Estimated by a model fitted to DFT

According to estimated r2SCAN+rVV10, C49-structured TiSi2(001) with a Ni(001) overlayer (remark: this method has passed no lab check, and failed one on pairs that react) has a work of separation of 4.5 J m-2. According to estimated r2SCAN+rVV10, HfB2(0001) grown on NdZn(111) has a work of separation of 4.5 J m-2. At the estimated r2SCAN+rVV10 level, LaSeF(0001) grown on Cs2PtCl6(111) shows a work of separation of 0.4 J m-2. At the estimated r2SCAN+rVV10 level, Sc2C(0001) grown on PdGa(111) shows a work of separation of 3.4 J m-2. According to estimated r2SCAN+rVV10, Ti3Se4(10-10) grown on Ni3B(001) has a work of separation of 2.3 J m-2. At the estimated r2SCAN+rVV10 level, Pm-3m Ni3Si(111) on Pm-3m LuPd(100) shows a work of separation of 3.8 J m-2. According to estimated r2SCAN+rVV10, corundum-structured Al2O3(0001) with a Sr(111) overlayer (remark: this method failed a lab check: a work of adhesion's change between two substrates) has a work of separation of 1.5 J m-2. At the estimated r2SCAN+rVV10 level, CdUO4(010) grown on hexagonal CdS(11-20) shows a work of separation of 0.5 J m-2. At the estimated r2SCAN+rVV10 level, P63/mmc Ti3SiC2(10-12) on Fddd TiSi2(111) shows a work of separation of 2.5 J m-2. According to estimated r2SCAN+rVV10, SrS2(112) grown on ZnTe(100) has a work of separation of 0.6 J m-2. At the estimated r2SCAN+rVV10 level, LiF(100) grown on Bi2O2Se(103) shows a work of separation of 0.4 J m-2. According to estimated r2SCAN+rVV10, CaO(100) grown on Cu2CdSiSe4(110) has a work of separation of 0.4 J m-2. At the estimated r2SCAN+rVV10 level, P6/mmm YB2(11-20) on P63/mmc NiSb(0001) shows a work of separation of 3.4 J m-2. At the estimated r2SCAN+rVV10 level, LiBr(110) grown on Sb2Se3(101) shows a work of separation of 0.2 J m-2. At the estimated r2SCAN+rVV10 level, Zr3O(10-11) grown on Ti(10-10) shows a work of separation of 3.7 J m-2. According to estimated r2SCAN+rVV10, Fm-3m Au(111) on Fm-3m YSe(100) has a work of separation of 2 J m-2. At the estimated r2SCAN+rVV10 level, ZrIr3(100) grown on SrZnF4(101) (remark: this method failed a lab check: work of separation) shows a work of separation of 1.9 J m-2. At the estimated r2SCAN+rVV10 level, BaWO4(101) grown on Bi2O3(010) shows a work of separation of 0.8 J m-2. According to estimated r2SCAN+rVV10, PdSi(011) with a Rh(001) overlayer (remark: this method has passed no lab check, and failed one on pairs that react) has a work of separation of 4.1 J m-2. According to estimated r2SCAN+rVV10, Nb2Se3(10-1) grown on LaInO3(001) (remark: this method failed a lab check: work of separation) has a work of separation of 0.8 J m-2. At the estimated r2SCAN+rVV10 level, Cu2CdSiSe4(010) grown on RuSi(100) shows a work of separation of 1.3 J m-2. At the estimated r2SCAN+rVV10 level, LaB6(111) grown on TaSb2(001) shows a work of separation of 2.4 J m-2. At the estimated r2SCAN+rVV10 level, Im-3m Fe(100) on Fm-3m CsH(100) (remark: this method failed a lab check: work of separation) shows a work of separation of 0.8 J m-2. At the estimated r2SCAN+rVV10 level, NiAl(110) on MoB2(10−14) (rhombohedral MoB2 structure) (remark: this method has passed no lab check, and failed one on pairs that react) shows a work of separation of 3.2 J m-2.